These calculated values have been blurred a little, so none is exact.

The approximate r²SCAN+rVV10 with HSE06 band edges prediction for the conduction band offset ΔE_c (positive if lower in GaS) of a bilayer with MgAl2Se4 on top of GaS is 0.2 eV.
Approximate r²SCAN+rVV10 with HSE06 band edges predicts the conduction band offset ΔE_c (positive if lower in Mo0.5W0.5Se2) for a bilayer with ZrS2 on top of MoxW1−xSe2 (x = 0.5) to be -1.60 eV.
With exchange and correlation described by approximate r²SCAN+rVV10 with HSE06 band edges, the conduction band offset ΔE_c (positive if lower in MoSe2) for HfSe2 on MoSe2 is about -0.7 eV.
The approximate r²SCAN+rVV10 with HSE06 band edges value of the conduction band offset ΔE_c (positive if lower in HfSe2) for a bilayer with MoxW1−xTe2 (x = 0.75) on top of HfSe2 is about 1.21 eV.
In approximate r²SCAN+rVV10 with HSE06 band edges, the conduction band offset ΔE_c (positive if lower in In2Se3-tet) associated with a bilayer with PtSeS on top of In2Se3-tet is about -0.5 eV.
Here the conduction band offset ΔE_c (positive if lower in Mo0.75W0.25S2) for a bilayer with PtTeSe on top of MoxW1−xS2 (x = 0.75) is given by approximate r²SCAN+rVV10 with HSE06 band edges as about -0.3 eV.
Based on approximate r²SCAN+rVV10 with HSE06 band edges, the conduction band offset ΔE_c (positive if lower in SnSe2) for a bilayer with ScOBr on top of SnSe2 is estimated at about 1.7 eV.
The conduction band offset ΔE_c (positive if lower in ZnPS3) for a bilayer with PtTe2 on top of ZnPS3, according to approximate r²SCAN+rVV10 with HSE06 band edges, is about -0.9 eV.
Approximate r²SCAN+rVV10 with HSE06 band edges conduction band offset ΔE_c (positive if lower in PbI2) for PbFI on PbI2: -0.21 eV.
The approximate r²SCAN+rVV10 with HSE06 band edges result for the conduction band offset ΔE_c (positive if lower in GeI2) of a bilayer with In2Se3-tet on top of GeI2 is about 0.18 eV.
Modelling a bilayer with ZrNCl on top of SbI3 with approximate r²SCAN+rVV10 with HSE06 band edges, one finds that the conduction band offset ΔE_c (positive if lower in SbI3) is -0.3 eV.
System: a bilayer with PtSeS on top of PbFI; functional: approximate r²SCAN+rVV10 with HSE06 band edges; conduction band offset ΔE_c (positive if lower in PbFI): -0.2 eV.
Evaluating the conduction band offset ΔE_c (positive if lower in BiTeI) for GeBi2Te4 on BiTeI with approximate r²SCAN+rVV10 with HSE06 band edges gives 0.07 eV.
The approximate r²SCAN+rVV10 with HSE06 band edges conduction band offset ΔE_c (positive if lower in HfS2) for a bilayer with HfSeS on top of HfS2 is about 0.02 eV.
The table lists the approximate r²SCAN+rVV10 with HSE06 band edges conduction band offset ΔE_c (positive if lower in SnSe) for ZrS2 on SnSe (remark: unreliable, as it has next to no gap) as about -0.93 eV.
At the approximate r²SCAN+rVV10 with HSE06 band edges level, the conduction band offset ΔE_c (positive if lower in MoSTe) for a bilayer with PtTe2 on top of MoSTe is -0.41 eV.
